ML estimates for known or invented materials

When the Li(U) defect in LiTl2US4 [#10] is calculated with ML-HSE06 hybrid DFT (remark: further charges may be stable), the transition level above valence band (0/-1) is 0.3 eV.
We ran ML-HSE06 hybrid DFT on the v(Sr) defect in SrCa2MgSi2O8 [#147] (remark: further charges may be stable) and found that its transition level above valence band (0/-1) is 0.9 eV.
We ran ML-HSE06 hybrid DFT on the Al(Hf) defect in ferroelectric orthorhombic HfO2 (remark: further charges may be stable) and found that its transition level above valence band (0/-1) is 0.9 eV.
When the Li(Zn) defect in ordered Mg0.8Zn0.2O [#12] is calculated with ML-DD-RSH-CAM (remark: further charges may be stable), the transition level above valence band (0/-1) is 1.5 eV.
We ran ML-HSE06 hybrid DFT on the Rh(Sb) defect in RhSbS3 [#62] (remark: further charges may be stable) and found that its transition level above valence band (0/-1) is 0.6 eV.
We ran ML-HSE06 hybrid DFT on the Cl(O) defect in Ag4SiO4 [#86] (remark: further charges may be stable) and found that its transition level above valence band (0/-1) is 1.7 eV.
When the Te(Zn) defect in ordered Zn0.75Mg0.25Te [#121] is calculated with ML-r²SCAN+rVV10 with HSE06 band edges (remark: further charges may be stable), the transition level above valence band (0/-1) is 1.5 eV.
We ran ML-r²SCAN with HSE06 band edges on the Sn(Bi) defect in Bi2Ge3O9 [#176] (remark: further charges may be stable) and found that its transition level above valence band (0/-1) is 2.2 eV.
We ran ML-r²SCAN with HSE06 band edges on Ge on P's site in Be2Si2AsP3 [C2] (remark: further charges may be stable) and found that its transition level above valence band (0/-1) is 0.6 eV.
We ran ML-HSE06 hybrid DFT on the Si(V) defect in RbVO(P2O7) [#14] (remark: further charges may be stable) and found that its transition level above valence band (0/-1) is 2.3 eV.
When the As(Te) defect in BiSbTe3 [#160] is calculated with ML-HSE06 hybrid DFT (remark: further charges may be stable), the transition level above valence band (0/-1) is 0.0 eV.
We ran ML-r²SCAN with HSE06 band edges on the C(N) defect in P4ON6 [#58] (remark: further charges may be stable) and found that its transition level above valence band (0/-1) is 2.3 eV.
When Co on Cu's site in CaCuAs [P63/mmc] is calculated with ML-r²SCAN with HSE06 band edges (remark: further charges may be stable), the transition level above valence band (0/-1) is 0.3 eV.
We ran ML-HSE06 hybrid DFT on the v(As) defect in In2Ga3AlAs6 [#31] (remark: further charges may be stable) and found that its transition level above valence band (0/-1) is 0.8 eV.
When the N(O) defect in Li2Pt(IO3)6 [#143] is calculated with ML-DD-RSH-CAM (remark: further charges may be stable), the transition level above valence band (0/-1) is 3.2 eV.
When the F(S) defect in Sr2PbUS6 [#146] is calculated with ML-r²SCAN with HSE06 band edges (remark: further charges may be stable), the transition level above valence band (0/-1) is 1.8 eV.
When the Cu(i) defect in Ag4HfTe4 [#121] is calculated with ML-r²SCAN+rVV10 with HSE06 band edges (remark: further charges may be stable), the transition level above valence band (0/-1) is 1.8 eV.
When Ge on Gd's site in GdScTeO6 [P321] is calculated with ML-r²SCAN with HSE06 band edges (remark: further charges may be stable), the transition level above valence band (0/-1) is 3.2 eV.
When the Pd(Mg) defect in Li4Ca2MgSi2N6 [#12] is calculated with ML-r²SCAN with HSE06 band edges (remark: further charges may be stable), the transition level above valence band (0/-1) is 2.8 eV.
When O on S's site in WS2 [P63/mmc] is calculated with ML-HSE06 hybrid DFT (remark: further charges may be stable), the transition level above valence band (0/-1) is 1.8 eV.
We ran ML-HSE06 hybrid DFT on the As(Ge) defect in GeS2 [#137] (remark: further charges may be stable) and found that its transition level above valence band (0/-1) is 1.4 eV.
When the P(S) defect in PtS2 [#166] is calculated with ML-r²SCAN+rVV10 with HSE06 band edges (remark: further charges may be stable), the transition level above valence band (0/-1) is 0.9 eV.
When Mg on Al's site in SrAlSnH [P3m1] is calculated with ML-HSE06 hybrid DFT (remark: further charges may be stable), the transition level above valence band (0/-1) is 0.0 eV.
We ran ML-r²SCAN with HSE06 band edges on S on N's site in Ba3P6O6N8 [P-3] (remark: further charges may be stable) and found that its transition level above valence band (0/-1) is 3.8 eV.
We ran ML-r²SCAN with HSE06 band edges on the Mg(Al) defect in AlN [#186] (remark: further charges may be stable) and found that its transition level above valence band (0/-1) is 1.0 eV.
We ran ML-DD-RSH-CAM on interstitial H in LaTaO4 [P2/c] (remark: further charges may be stable) and found that its transition level above valence band (0/-1) is 5.2 eV.
When Ca vacancy in Ca2Mg3CdAs4 [Cmcm] is calculated with ML-r²SCAN with HSE06 band edges (remark: further charges may be stable), the transition level above valence band (0/-1) is 0.0 eV.
When Sn on Mg's site in Bi2MgSe4 [P4122] is calculated with ML-HSE06 hybrid DFT (remark: further charges may be stable), the transition level above valence band (0/-1) is 1.3 eV.
We ran ML-DD-RSH-CAM on the N(Se) defect in SnSe2 [#43] (remark: further charges may be stable) and found that its transition level above valence band (0/-1) is 1.4 eV.
When K vacancy in KCuCdSiSe4 [I-4] is calculated with ML-HSE06 hybrid DFT (remark: further charges may be stable), the transition level above valence band (0/-1) is 0.1 eV.
When the B(C) defect in antifluorite Mg2C is calculated with ML-HSE06 hybrid DFT (remark: further charges may be stable), the transition level above valence band (0/-1) is 0.6 eV.
We ran ML-HSE06 hybrid DFT on Mg vacancy in Cs2Mg3Te4 [Ibam] (remark: further charges may be stable) and found that its transition level above valence band (0/-1) is 1.0 eV.